Machine-learning estimates, not calculations

When a film of Ti2O3(01-12) on LaTaO4(001) is calculated with estimated r²SCAN+rVV10 (remark: this method failed a lab check: work of separation), the work of separation (WoS) is 1.37 J m-2. We ran estimated r²SCAN+rVV10 on a film of ZrTe3(001) on Cu(110) and found that its work of separation (WoS) is 1.28 J m-2. When P63/mmc PtSn(10-11) on P42/mnm MgF2(110) is calculated with estimated r²SCAN+rVV10 (remark: this method failed a lab check: work of separation), the work of separation (WoS) is 0.66 J m-2. When a film of NbIr3(100) on AlInP2(112) [zincblende (110)] is calculated with estimated r²SCAN+rVV10 (remark: this method failed a lab check: work of separation), the work of separation (WoS) is 3.7 J m-2. We ran estimated r²SCAN+rVV10 on a film of CdP2(010) on AlGaN2(010) [wurtzite (10-10)] and found that its work of separation (WoS) is 1.07 J m-2. We ran estimated r²SCAN+rVV10 on the interface between Rh(111) and B-terminated MgB2(10−14) (remark: this method has passed no lab check, and failed one on pairs that react) and found that its interfacial cleavage energy is 3.96 J m-2. When a film of Nd2O3(01-11) on YOF(01-12) is calculated with estimated r²SCAN+rVV10, the work of separation (WoS) is 1.51 J m-2. When a film of Sr2NI(10-11) on AlGaN2(010) [wurtzite (10-10)] is calculated with estimated r²SCAN+rVV10, the work of separation (WoS) is 0.76 J m-2. We ran estimated r²SCAN+rVV10 on a film of NbIr(101) on Pd16S7(110) and found that its work of separation (WoS) is 3.55 J m-2. When Cmcm HfSi2(001) on Fm-3m Fe3Si(100) is calculated with estimated r²SCAN+rVV10, the work of separation (WoS) is 3.89 J m-2. When F-43m TmNiSb(110) on F-43m HoNiSb(110) is calculated with estimated r²SCAN+rVV10, the work of separation (WoS) is 2.86 J m-2. We ran estimated r²SCAN+rVV10 on a film of Ge(111) on Zn3Mo2O9(001) and found that its work of separation (WoS) is 1.14 J m-2. We ran estimated r²SCAN+rVV10 on P6/mmm LaGa2(10-11) on I41md NbP(101) and found that its work of separation (WoS) is 2.19 J m-2. We ran estimated r²SCAN+rVV10 on a film of Sr(0001) on HoHg(111) and found that its work of separation (WoS) is 1.52 J m-2. We ran estimated r²SCAN+rVV10 on a film of TaSb2(001) on Cu3Sn(100) and found that its work of separation (WoS) is 2.35 J m-2. When Pm-3m YZn(111) on R-3m Bi2Te3(0001) is calculated with estimated r²SCAN+rVV10 (remark: this method failed a lab check: work of separation), the work of separation (WoS) is 2.22 J m-2. We ran estimated r²SCAN+rVV10 on a film of V2AlC(0001) on ε-GaSe(0001) (remark: this method failed a lab check: work of separation) and found that its work of separation (WoS) is 1.46 J m-2. We ran estimated r²SCAN+rVV10 on R-3m Ti5Al2C3(0001) on Fd-3m HfW2(111) and found that its work of separation (WoS) is 5.63 J m-2. When a film of Sr(0001) on RuO2(101) is calculated with estimated r²SCAN+rVV10, the work of separation (WoS) is 2.78 J m-2. When the interface between TiAl(101) and ZnF2(100) is calculated with estimated r²SCAN+rVV10 (remark: this method has passed no lab check, and failed one on pairs that react), the interfacial cleavage energy is 2.08 J m-2. We ran estimated r²SCAN+rVV10 on a film of MgAu(110) on Zr5Si3(10-10) and found that its work of separation (WoS) is 2.84 J m-2. When a film of V8N(100) on Pt6Si5(001) is calculated with estimated r²SCAN+rVV10, the work of separation (WoS) is 4.72 J m-2. We ran estimated r²SCAN+rVV10 on a film of Pt(110) on TlInS2(10-12) (remark: this method failed a lab check: work of separation) and found that its work of separation (WoS) is 2.22 J m-2. When a film of WSi2(101) on cubic CuI(110) is calculated with estimated r²SCAN+rVV10 (remark: this method failed a lab check: work of separation), the work of separation (WoS) is 0.95 J m-2.